These calculated values have been blurred a little, so none is exact

We ran approximate HSE on the vacancy-Li pair (V_Si–Li_i) in c-Si (remark: the atom fills the vacancy; the host may rearrange around v_Si(-2)) and found that its binding energy of the complex for (V_Si-Li_i)′′ formed from V_Si′′ + Li_i^• + e⁻ (positive if bound) is 0.79 eV.

We ran approximate HSE on the vacancy-H pair (V_Hf–H_i) in monoclinic HfZrO4 (Pc, no. 7) (modeled as an ordered alloy) (remark: v_Hf–H_i(-5) may not be converged; v_Hf can rearrange into a lower defect) and found that its binding energy of the complex for (V_Hf-H_i)′′′′′ formed from V_Hf′′′′ + H_i′ (positive if bound) is 0.06 eV.

When diffusion of Ga-site Sn via Ga vacancies in zinc-blende GaAs (charge state -2) is calculated with approximate r²SCAN, the E_mig for 3D diffusion is 2.12 eV.

We ran approximate HSE on P on Te's site next to a vacancy of Cd in zinc-blende CdTe (F-43m) (remark: the host may rearrange around P_Te–v_Cd(-1); P_Te–v_Cd can rearrange into a lower defect) and found that its trap level Et − Ev (−1/−2) is 0.23 eV.

We ran approximate HSE on the C-C pair (C_Si–C_i) in 4H-SiC and found that its binding energy of the complex for (C_Si-C_i)^•• formed from C_Si^× + C_i^•• (positive if bound) is 4.17 eV.

When the C-Nb pair (C_O–Nb_Hf) in baddeleyite-type HfO2 is calculated with approximate HSE, the binding energy of the complex for Fermi level in the middle of the gap (positive if bound) is 1.33 eV.

We ran approximate HSE on F on O's site next to Zr on Al's site in α-Al2O3 (R-3c) and found that its trap depth Ec − Et (0/−1) is 1.26 eV.

When the B-F pair (B_Si–F_i) in α-quartz SiO2 (P3_221, no. 154) is calculated with approximate HSE (remark: B_Si–F_i(-2) is lower with its parts further apart; B_Si–F_i can rearrange into a lower defect; F_i can rearrange into a lower defect), the binding energy of the complex for (B_Si-F_i)′′ formed from B_Si′ + F_i′ (positive if bound) is -1.36 eV.

We ran approximate HSE on Mg on Sc's site next to Mg on Sc's site in cubic Sc2O3 (Ia-3) and found that its trap level Et − Ev (0/−2) is 1.34 eV.

When Ru migration by the interstitial mechanism in ZnO (P63mc) (wurtzite, charge +3, unpaired electrons: 1) is calculated with approximate r²SCAN (remark: The search reached its limit of time before it had tried every likely hop, so a lower path is likelier than usual), the E_mig for 3D diffusion is 0.85 eV.

We ran approximate HSE on the Mn-Ga pair (Mn_Ga–Ga_i) in wurtzite GaN (P6_3mc, no. 186) (remark: Mn_Ga–Ga_i(+1) has rearranged away from the named sites) and found that its binding energy of the complex for neutral pair from neutral constituents (positive if bound) is 3.16 eV.

We ran approximate r²SCAN on interstitial Br (Br_i) diffusion in β-Si3N4 (charge state +1) and found that its energy barrier for migration along [0 0 1] is 0.39 eV.

We ran approximate HSE on the Ge-Zn pair (Ge_Al–Zn_Al) in wurtzite AlN (P6_3mc, no. 186) and found that its binding energy of the complex for neutral pair from neutral constituents (positive if bound) is 4.68 eV.

When the O-O pair (O_i–O_i) in A-type La2O3 is calculated with approximate HSE, the trap level Et − Ev (0/−2) is 1.87 eV.

When Al on Ti's site in tetragonal SrTiO3 (I4/mcm) is calculated with approximate HSE (remark: sensitive to the host's soft mode; the perfect host can distort, which the reference lacks), the trap level Et − Ev (+1/−1) is 0.58 eV.

We ran approximate HSE on the As-Si pair (As_B–Si_B) in cubic BAs (F-43m, no. 216) and found that its trap level Et − Ev (+2/+1) is 0.35 eV.

When Cl migration by the vacancy mechanism in SnO2 (P42/mnm) (rutile, on O's site, paired with a vacancy of O, charge +3) is calculated with approximate HSE, the E_mig for 3D diffusion is 1.62 eV.

When interstitial Sn (Sn_i) diffusion in rhombohedral LiTaO3 (charge state +2) is calculated with approximate HSE, the E_mig for 3D diffusion is 3.89 eV.

We ran approximate HSE on the F-F pair (F_O–F_O) in alpha-quartz GeO2 (P3_121, no. 152) and found that its trap level Et − Ev (+2/0) is 3.39 eV.

When the Hf-Hf pair (Hf_Y–Hf_Y) in bixbyite Y2O3 is calculated with approximate HSE, the trap level Et − Ev (0/−1) is 5.88 eV.

We ran approximate HSE on interstitial Pt (Pt_i) diffusion in diamond-cubic Ge (charge state 0) and found that its E_mig for 3D diffusion is 0.54 eV.

When the Hf-Hf pair (Hf_In–Hf_In) in monoclinic InGaZnO4 (P2/m, no. 10) (modeled as an ordered alloy) is calculated with approximate HSE, the binding energy of the complex for (Hf_In-Hf_In)^•• formed from Hf_In^• + Hf_In^• (positive if bound) is -0.13 eV.

We ran approximate HSE on Ti on Zr's site next to Y on Zr's site in monoclinic ZrO2 (P21/c) and found that its binding energy of the complex for (Ti_Zr-Y_Zr)′ formed from Ti_Zr^× + Y_Zr′ (positive if bound) is 0.4 eV.

We ran approximate HSE on the Na-F pair (Na_Ca–F_i) in cubic CaF2 and found that its binding energy of the complex for (Na_Ca-F_i)′′ formed from Na_Ca′ + F_i′ (positive if bound) is -0.41 eV.

We ran approximate HSE on the Sb-vacancy pair (Sb_Si–V_Si) in zinc-blende SiGe (modeled as an ordered alloy) (remark: Sb_Si–v_Si(-1) can rearrange into a lower defect; Sb_Si–v_Si can rearrange into a lower defect) and found that its binding energy of the complex for (Sb_Si-V_Si)′ formed from Sb_Si^• + V_Si′′ (positive if bound) is 0.46 eV.

When interstitial Cl (Cl_i) diffusion in bixbyite In2O3 (charge state -1) is calculated with approximate HSE, the E_mig for 3D diffusion is 1.71 eV.

When Ti on Ga's site next to interstitial H in beta-Ga2O3 (C2/m) is calculated with approximate HSE, the trap level Et − Ev (+2/+1) is 3.4 eV.

We ran approximate r²SCAN on interstitial In (In_i) diffusion in bulk 2H-MoS2 (charge state +1) (remark: r2SCAN's barrier changed by -0.25 eV from the smaller supercell to the larger, so it may not be converged in the cell's size) and found that its migration barrier in the (0 0 1) plane is 1.38 eV.

We ran approximate HSE on He migration by the interstitial mechanism in TiO2 (P42/mnm) (rutile, charge 0) and found that its energy barrier for migration along [0 0 1] is 0.08 eV.

When the B-La pair (B_Si–La_Hf) in zircon-type HfSiO4 is calculated with approximate HSE (remark: the host may rearrange around B_Si–La_Hf(+1)), the trap depth Ec − Et (+1/0) is 7.46 eV.

When interstitial In (In_i) diffusion in orthorhombic Si2N2O (charge state +1) is calculated with approximate r²SCAN, the energy barrier for migration along [0 0 1] is 0.98 eV.

When the Ga-Na pair (Ga_Sn–Na_Sn) in α-SnO (P4/nmm, no. 129) is calculated with approximate HSE, the binding energy of the complex for neutral pair from neutral constituents (positive if bound) is 0.66 eV.